Estimated by a model fitted to DFT

Compound & Theory & Remark & Interface separation energy [J m-2] \\
\hline
cubic HoTl(100)/cubic antiperovskite K3AuO(100) interface & ML-estimated r2SCAN+rVV10 & this method failed a lab check: work of separation & 1.2 \\
cubic ZrB12(111)/rock-salt InTe(111) interface & ML-estimated r2SCAN+rVV10 & - & 1.5 \\